Estimated by a model fitted to DFT

w-aluminum nitride, substitutional manganese on the aluminum site paired with substitutional nickel on the aluminum site
functional: ML-predicted HSE06
binding energy (positive if they attract) (Mn_Al(-1) + Ni_Al(-2) → Mn_Al–Ni_Al(-3)): -0.67 eV

monoclinic hafnium oxide in P21/c, substitutional tin on the hafnium site paired with a nitrogen interstitial
functional: ML-predicted HSE06
binding energy (positive if they attract) (between neutral defects): 0.17 eV

4H-silicon carbide in P63mc, substitutional antimony on the silicon site paired with a fluorine interstitial
functional: ML-estimated HSE06
binding energy (positive if they attract) (Sb_Si(+1) + F_i(+1) → Sb_Si–F_i(+2)): -0.45 eV

ZB indium phosphide, substitutional oxygen on the phosphorus site paired with a carbon interstitial
functional: surrogate HSE06
binding energy (positive if they attract) (O_P(0) + C_i(0) → O_P–C_i(0)): 1.6 eV

HZO (HfZrO4) in Pc, substitutional yttrium on the zirconium site paired with the oxygen self-interstitial, long-range-ordered alloy
functional: ML-HSE06
binding energy (positive if they attract) (Y_Zr(-1) + O_i(-2) → Y_Zr–O_i(-3)): 0.11 eV

α-quartz silica in P3221, substitutional antimony on the silicon site paired with a beryllium interstitial
functional: ML-HSE06
binding energy (positive if they attract) (between neutral defects): 2.38 eV

β-gallium oxide in C2/m, substitutional nickel on the gallium site paired with the gallium self-interstitial
functional: surrogate HSE06
binding energy (positive if they attract) (Ni_Ga(-1) + Ga_i(+1) → Ni_Ga–Ga_i(0)): 1.04 eV

romarchite (tin monoxide), substitutional hafnium on the tin site paired with substitutional yttrium on the tin site
functional: ML-estimated HSE06
binding energy (positive if they attract) (between neutral defects): 0.03 eV

quartz-type germanium dioxide, substitutional phosphorus on the oxygen site paired with substitutional tungsten on the germanium site
functional: ML-predicted HSE06
binding energy (positive if they attract) (P_O(+2) + W_Ge(+2) → P_O–W_Ge(+4)): -1.31 eV

2H-tungsten disulfide in P63/mmc, substitutional fluorine on the sulfur site paired with substitutional iodine on the sulfur site
functional: ML-predicted HSE06
binding energy (positive if they attract) (between neutral defects): 1.05 eV

cubic gallium arsenide, substitutional titanium on the gallium site paired with substitutional yttrium on the gallium site
functional: ML-HSE06
binding energy (positive if they attract) (Fermi level at the conduction band's bottom): 0.06 eV

hexagonal gallium nitride, fluorine interstitial paired with the nitrogen self-interstitial
functional: surrogate HSE06
binding energy (positive if they attract) (F_i(-1) + N_i(0) → F_i–N_i(-1)): 0.58 eV